compound  symmetry  method  estimated bandgap [eV]
Y16AlSi11  P-4, #81  ML-DFT-r2SCAN  0.00